compound & space group & system & functional & remark & result \\
\hline
tetragonal BaPt$_{2}$S$_{3}$ & P4$_{1}$2$_{1}$2, tetragonal & Al at the Ba position, in the growth limit that most favours this defect & ML-r2SCAN with HSE06 band edges & further charges may be stable & defect formation energy at mid-gap 2.64 eV \\
rhombohedral ZnInGaO$_{4}$ & R3m, rhombohedral & Mg at the In position, in the growth limit that most favours this defect & ML-r2SCAN with HSE06 band edges & further charges may be stable & defect formation energy at mid-gap 1.07 eV \\
trigonal WSeS & P-3m1, trigonal & Cl at the Se position, in the growth limit that most favours this defect & ML-r2SCAN+rVV10 with HSE06 band edges & further charges may be stable & defect formation energy at mid-gap 1.01 eV \\
tetragonal CaMoO$_{4}$ & I4$_{1}$/a, tetragonal & F at the O position, in the growth limit that most favours this defect & ML-r2SCAN with HSE06 band edges & further charges may be stable & defect formation energy at mid-gap 0.21 eV \\
GaInAs2 & I-42d & Y on Ga's site, in the growth that favours it most & ML-r2SCAN with HSE06 band edges & further charges may be stable & defect formation energy at mid-gap 1.91 eV \\
tetragonal Li$_{5}$Pr$_{4}$Ti$_{4}$O$_{16}$F & I-4, tetragonal & P at the Ti position, in the growth limit that most favours this defect & ML-r2SCAN with HSE06 band edges & further charges may be stable & defect formation energy at mid-gap -0.65 eV \\
InSb & P63mc & Sn on In's site, in the growth that favours it most & ML-r2SCAN+rVV10 with HSE06 band edges & further charges may be stable & defect formation energy at mid-gap 0.15 eV \\
monoclinic Al$_{3}$Te$_{5}$ & P2$_{1}$, monoclinic & Al-on-Te antisite defect & an ML model of the study of a defect (r2SCAN, against HSE06's band edges) & further charges may be stable & energy of formation of the defect with the Fermi energy at the gap centre, in the growth limit that favours it 2.43 eV \\
BiCu3O4 & Pbcm & interstitial Pt & an ML model of the study of a defect (r2SCAN, against HSE06's band edges) & further charges may be stable & energy of formation of the defect with the Fermi energy at the gap centre, in the growth limit that favours it 2.98 eV \\
orthorhombic BiVO$_{4}$ & Pbcn, orthorhombic & Y at the vanadium position, in the growth limit that most favours this defect & ML-r2SCAN with HSE06 band edges & further charges may be stable & defect formation energy at mid-gap 2.35 eV \\
triclinic CaCd$_{2}$Ge$_{3}$As$_{2}$P$_{3}$ & P1, triclinic & Cd vacancy defect, in the growth limit that most favours this defect & ML-r2SCAN with HSE06 band edges & further charges may be stable & defect formation energy at mid-gap 0.99 eV \\
monoclinic CuBSeS & Cc, monoclinic & F at the S position, in the growth limit that most favours this defect & ML-r2SCAN with HSE06 band edges & further charges may be stable & defect formation energy at mid-gap 2.27 eV \\
monoclinic Na$_{3}$ScPu$_{2}$Se$_{6}$ & C2/m, monoclinic & Se self-interstitial, in the growth limit that most favours this defect & ML-r2SCAN+rVV10 with HSE06 band edges & further charges may be stable & defect formation energy at mid-gap 1.55 eV \\
hexagonal SiC & P6$_{3}$mc, hexagonal & H interstitial & an ML model of the study of a defect (r2SCAN, against HSE06's band edges) & further charges may be stable & energy of formation of the defect with the Fermi energy at the gap centre, in the growth limit that favours it 3.01 eV \\
monoclinic Li$_{2}$Sr$_{2}$HfSe$_{5}$ & C2/m, monoclinic & As at the Se position, in the growth limit that most favours this defect & ML-r2SCAN with HSE06 band edges & further charges may be stable & defect formation energy at mid-gap 1.08 eV \\
tetragonal Zr$_{3}$SiO$_{8}$ & I-42m, tetragonal & Zr self-interstitial, in the growth limit that most favours this defect & ML-r2SCAN with HSE06 band edges & further charges may be stable & defect formation energy at mid-gap 0.92 eV \\